Please note that all values here are machine-learned estimates of the indicated method's results, not actual calculations or measurements. Some random noise has been added.

For Ag(001) on TiN(110) (rock salt structure) with 4.0e14 C atoms per square centimetre trapped beneath the film (remark: this method has passed no lab check, and failed one on pairs that react), we find the ML-r2SCAN+rVV10 separation energy per unit area (after relaxation, impurity kept on the side that minimizes the energy) to be 2.2 J/m².
With ML-r2SCAN+rVV10, the work of adhesion (energy per area to part the interface into relaxed surfaces, leaving the impurity where the energy is lower) for a layer of Sn(100) on a substrate of MnP-type PtSi(111) with 10.5 atoms/nm² of C sandwiched between them (remark: this method has passed no lab check, and failed one on pairs that react) is 1.38 J/m2.
The predicted relaxed separation work for Sn-ended 211 MAX-type Zr2SnC(0001) covered first with 8.7 atoms of F per square nanometre and then with Pb(001) (remark: not checked against measurements), using ML-r2SCAN, is about 0.4 J/m2.
We report the ML-r2SCAN+rVV10 separation energy per unit area (after relaxation, impurity kept on the side that minimizes the energy) for Bi(0001)/TiSi2(010) (C49 structure) with Cl at a coverage of 2.14 ML between film and substrate (remark: this method has passed no lab check, and failed one on pairs that react) as about 0.7 J/m2.
